According to ML-r2SCAN+rVV10, a (201̄)-oriented monoclinic La₅YN₆ surface (No. 12) has a tensile surface stress averaged over directions of 1.42 N/m.